Estimates, from a fitted model

For each compound: ML-estimated direct gap [eV]; ML-estimated polycrystalline shear modulus [GPa]
La0.45Bi1.55S3, 1.33, 24.1
BaBeCl4, 8.11, 11.3
Mg2C (dimagnesium carbide), 2.84, 88
CsZn2AlSe4, 3.40, 14.9
Ge0.5Sn0.5S, 1.46, 20.6
NdNaAg2Te3, 1.37, 15.8
Mg3PN, 2.17, 78
orthorhombic CsNa2Cl3 (No. 60), 7.49, 10.5
SrC1.84B0.16, 2.52, 23.0
Si0.0773O0.0067Ge0.891Sn0.025, 0.75, 45.6
monoclinic Ta0.5Hf0.3N0.5O1.7 (No. 14), 3.24, 75
LaYb6S8, 1.04, 39.2
CsRe3W2S12, 1.23, 20.9
La2BSe4O, 1.91, 23.6
GdNdO3, 5.75, 68
Nd2OS2, 3.14, 39.8
V0.4Ga1.6O3, 3.05, 76
tetragonal GeO (germanium monoxide) (No. 129), 3.23, 35.3
Ge0.13Mn0.87S, 2.08, 30.6
Cs4CdBr6, 4.98, 6.3
NaFe2BrO3, 2.23, 21.5
monoclinic B3As3Ir (No. 8), 1.51, 100
TiIrSb0.8As0.2, 2.06, 67
In0.4Sn0.6S, 1.48, 20.0
FeBiTe2O8, 2.58, 52
Sn0.96In0.04S, 1.26, 19.8
Si(SeO3)2, 5.88, 32.6
(NH4)2CuF2Br2, 2.86, 9.4
HfI2N4Sr5, 2.82, 30.7
SrNdAgSe3, 2.39, 26.2
K3Nb2ZnH15, 4.56, 12.8
Tl3Cs2La3Gd2S10, 2.79, 21.6